Machine-learning estimates, not calculations

Crystal	Functional	Work of separation [J/m²]
Ir₃Si(101) with a LaMg₂(111) overlayer	surrogate r²SCAN+rVV10	3.74